Machine-learning estimates, not calculations

Task: estimate the ML-predicted HSE06 result for a F_As substitution paired with a Cu atom at an interstitial site in zinc-blende AlAs.
Answer: binding energy (positive if they attract) (F_As(+2) + Cu_i(+1) → F_As–Cu_i(+3)) -0.39 eV